Estimated by a model fitted to DFT

Crystal	Method	Remark	Work of separation [J/m²]
Si3Ge(110) [diamond structure (100)]/Ag2SO4(111)	ML-estimated r²SCAN+rVV10	-	1.38
RbCaF3(110)/t-ZrO2(100)	ML-estimated r²SCAN+rVV10	-	1.53
PrH2(111)/RbTbSe2(10-14)	ML-estimated r²SCAN+rVV10	this method failed a lab check: work of separation	0.7
Re(0001) on Ta-ended TaN(0001) (ε-TaN structure)	ML-estimated r²SCAN+rVV10	this method has passed no lab check, and failed one on pairs that react	6.02
Cmcm YSi(111) on P4/mmm MnAl(001)	ML-estimated r²SCAN+rVV10	-	2.72
MnPd(110)/TiO2(101) [I41/amd]	ML-estimated r²SCAN+rVV10	this method failed a lab check: work of separation	1.39
GaPO4(10-10)/Si2N2O(100)	ML-estimated r²SCAN+rVV10	-	2.09
FeB(110)/V3B2(110)	ML-estimated r²SCAN+rVV10	-	5.16